Compound  Symmetry  Theory  Result
AgAuAl  P-6m2, hexagonal  ML-r2SCAN meta-GGA  visible light transmittance of a 10 nm film 20.7 %
ThNiSi  I41md  ML-r2SCAN meta-GGA  ħω_p (intraband, unscreened) 2.94 eV
CaTaVC3  C2  ML-r2SCAN meta-GGA  D(E_F) 0.261 per eV per atom
TiMo2SeO10  P4/n  ML-r2SCAN+U shifted to the HSE06 gap  refractive index at 589 nm for light polarized along c 2.21
BiCuW2O8  P-1, triclinic  ML-r2SCAN with spin–orbit coupling  spin splitting ΔE_VB 0.00 meV
Y6ThCl10  P1  ML-r2SCAN+rVV10  m_e* (DOS) 4.4 m0
Ba5Sr2Ca5Mn2  C2/c, monoclinic  ML-r2SCAN meta-GGA  transport spin polarisation 10 %
strontium fluoride (110) (Fm-3m)/gallium phosphide (110) (F-43m) interface  -  ML-r2SCAN+rVV10  closest atomic contact across the interface 1.99 Å
Ni3C4  C2/m, monoclinic  ML-r2SCAN+rVV10  net magnetization 0.010 T
Th5Rh6Cu  Cmmm, orthorhombic  ML-r2SCAN meta-GGA  smallest principal Drude plasma energy ħω_p 3.07 eV
BaSrZrSnO6  P4/nmm, tetragonal  ML-r2SCAN+rVV10  estimated hydrostatic deformation potential of the lowest direct gap (dE/d ln V) -9.58 eV
YZr3SnP3O17  I-42m, tetragonal  ML-r2SCAN meta-GGA  intensity of the strongest IR band 6820 km/mol